1. orthorhombic magnesium iridium boride Mg<sub>2</sub>Ir<sub>2</sub>B in #65: ML-r²SCAN spectral reflectance R(λ) at 650 nm 44.5 %
2. orthorhombic chromium silicide Cr<sub>4</sub>Si<sub>3</sub> in #63: ML-r²SCAN spectral reflectance R(λ) at 650 nm 52.4 %
3. rhombohedral Ba<sub>3</sub>La<sub>3</sub>Mn<sub>2</sub>Zn<sub>6</sub>Sn<sub>6</sub> in #146: ML-r²SCAN spectral reflectance R(λ) at 650 nm 51.6 %
4. monoclinic Ca-Pd-In compound CaPd<sub>8</sub>In<sub>2</sub> in #12: ML-r²SCAN spectral reflectance R(λ) at 650 nm 59.2 %
5. tetragonal In-Ga-Sn compound In<sub>12</sub>GaSn<sub>3</sub> in #123: ML-r²SCAN spectral reflectance R(λ) at 650 nm 87.5 %
6. tetragonal strontium copper lead arsenide Sr<sub>2</sub>Cu<sub>4</sub>PbAs<sub>3</sub> in #115: ML-r²SCAN spectral reflectance R(λ) at 650 nm 36.9 %
7. orthorhombic W-Cr-Ni-In compound WCrNiIn in #47: ML-r²SCAN spectral reflectance R(λ) at 650 nm 55.2 %
8. triclinic TiTcNiMoIr<sub>12</sub> in #1: ML-r²SCAN spectral reflectance R(λ) at 650 nm 67.7 %
9. tetragonal ordered GdIn<sub>4.5</sub>Ga<sub>0.5</sub> in #115: ML-r²SCAN spectral reflectance R(λ) at 650 nm 76.6 %
10. tetragonal scandium yttrium telluride Sc<sub>5</sub>Y<sub>4</sub>Te in #87: ML-r2SCAN+rVV10 spectral reflectance R(λ) at 650 nm 51.0 %
11. monoclinic ordered Ba<sub>0.75</sub>Sr<sub>0.25</sub>MgFe<sub>2</sub>Ge<sub>2</sub> in #8: ML-r²SCAN spectral reflectance R(λ) at 650 nm 47.3 %
12. monoclinic palladium copper sulfide Pd<sub>3</sub>CuS in #4: ML-r²SCAN spectral reflectance R(λ) at 650 nm 56.0 %